Within ML-r2SCAN+rVV10, Hg2Ga2Se5 (P-3m1, No. 164) (T/K = 300) is found to have a phonon thermal conductivity of the isotopically pure crystal of 1.16 W m⁻¹ K⁻¹. a CsCl-type NdCd(111)/cubic Lu2O3(110) stack was studied in ML-r2SCAN+rVV10 (remark: this method failed a lab check), where its W_sep equals 1.70 J/m^2. Within ML-r2SCAN+rVV10, the LaInO3(010) (orthorhombic perovskite structure)/Os(0001) interface (remark: this method failed a lab check) is found to have a W_sep of 2.38 J/m^2. Within ML-r2SCAN with HSE06 band edges, an As substitutional on H in BeAlSiO4(OH) (P21/c, No. 14) (remark: further charges may be stable) is found to have a (1+/0) CTL above the VBM of 3.26 eV. the Sb(0001)–1L PtTe2 interface was studied in ML-r2SCAN+rVV10, where its unrelaxed interfacial cleavage energy equals 0.31 J/m^2. Within ML-r2SCAN+rVV10, the MoO2(100) (tugarinovite structure)/Co(0001) interface (remark: this method failed a lab check) is found to have a W_sep of 1.93 J/m^2. Within ML-DFT (r2SCAN), the (201) surface of HfTiIr2As2 (Pm) is found to have a γ_surf of 1.87 J/m^2. Ga2Al4O8(O2) (Pnnm, No. 58) (T/K = 300) was studied in ML-DFT (r2SCAN), where its phonon thermal conductivity of the isotopically pure crystal equals 7.8 W m⁻¹ K⁻¹. Within ML-DFT (r2SCAN), bromine in copper at 700 K is found to have a ΔG_seg (bulk → GB) of -1.12 eV. Within ML-DFT (r2SCAN), Ge0.54B0.36Ta0.1 glass (remark: a learned potential made the glass) is found to have a density of 6.62 g cm⁻³. Within ML-r2SCAN+U, MgCrBO4 (Pnma, No. 62) (T/K = 300) is found to have a phonon thermal conductivity of the isotopically pure crystal of 22.4 W m⁻¹ K⁻¹. CsHf3Ti5Sb6 (C2/m) was studied in ML-DFT (LDA), where its shear modulus of elasticity equals 30.3 GPa. Within ML-r2SCAN with HSE06's shift, amorphous Ge13Sb30Te57 (remark: a learned potential made the glass; this method failed a lab check) is found to have an estimated Tauc gap of 0.60 eV. the CaGe/GaAs(100) interface was studied in ML-r2SCAN with HSE06 band edges (remark: this method failed a lab check), where its Schottky barrier to the conduction band equals 0.33 eV. FeSeF (P3m1) was studied in ML-hybrid DFT (HSE06), where its optical dielectric constant equals 6.83. RuAl(110) on LaScO3(010) (orthorhombic perovskite structure) was studied in ML-r2SCAN+rVV10 with HSE06 band edges, where its Schottky barrier to the conduction band equals 2.91 eV.